ML-r²SCAN+rVV10 gives amorphous Ga16Se71S13 (remark: a learned potential made the glass) an elastic modulus of 17 GPa.
ML-r²SCAN+rVV10 gives the BaNb7O9(001)/InP(100) interface (remark: this method failed a lab check) a work of interfacial separation of 1.0 J/m2.
ML-r²SCAN with HSE06 band edges gives Yb3Ge5 on AlN(000-1) (remark: this method failed a lab check) an n-type barrier height of 3.2 eV.
ML-r²SCAN+rVV10 gives SiCN:H glass (40 at.% Si, 52 at.% C, 5 at.% N and 3 at.% H, mass density 2.060 g cm⁻³) (remark: a learned potential made the glass) a ΔE_form of 0.4 eV atom⁻¹.